Estimates, from a fitted model

For each compound: ML-estimated bandgap [eV]; ML-estimated dielectric constant; ML-estimated enthalpy of formation ΔH_f [eV/atom]; ML-estimated Debye temperature [K]
Sr3Sb0.8S0.2N: 1.2 24.9 -1.1 292
H5ReN4: 3.5 5.3 -0.03 279
Li2 O12 S4 Zn3: 5.5 7.0 -1.7 338
Ge3 Na2 Ni1 Te8 (space group Fd-3m): 0.53 16.2 -0.35 145
Bi2 Ca1 O16 S4: 4.1 17.0 -1.7 327
Ga1.76Cu0.24Se2.8: 1.9 10.5 -0.73 245
ZnNa2SiSe4: 3.0 11.2 -1.0 219
Sn0.1Ge0.9Te (space group R3m): 0.63 99 -0.22 206
Ag2ZnSnO2.3Se1.7: 1.3 13.3 -0.9 201
Y1.96Eu0.04O2S: 4.7 13.0 -3.7 456
CsCe0.03Er0.97ZnSe3 (space group Cmcm): 2.5 11.2 -1.6 179
Cu1 O8 Ru3: 0.20 20.4 -1.0 508
GaAs0.7Bi0.3: 0.39 16.6 -0.28 272
Pr0.3Sr0.7HfO3: 5.6 24.1 -3.7 469
HoNaAs4H2O13: 5.0 8.3 -1.8 375
Li2 Se4 Si1 Sr1 (space group I-42m): 3.3 10.5 -1.4 247
CuC0.952S0.92N0.952Br0.08: 3.8 5.2 0.15 253
Fe1 Ir1 O3: 1.2 17.4 -1.2 430
Al0.9In0.1N: 5.0 9.7 -1.5 820
La2Zn1.07Ni0.93Se2O3 (space group I4/mmm): 1.4 21.9 -2.3 278
Cd4 Cl3 Sb2: 1.9 15.5 -0.70 161
Cs4CaP6O18: 7.1 6.2 -2.7 314
Rb2 S6 Sb2: 2.1 12.0 -0.67 172
Te0.9Se0.1: 0.47 40.6 -0.03 152